Crystal & Method & Schottky barrier height for electrons [eV] \\
\hline
Ru(0001)/β-NaFeO2-type LiGaO2(100) & ML-r2SCAN+rVV10 with HSE06 band edges & 1.82 \\
Cd(0001)/lithium niobate-type LiTaO3(11−20) & ML-r2SCAN+rVV10 with HSE06 band edges & 0.77 \\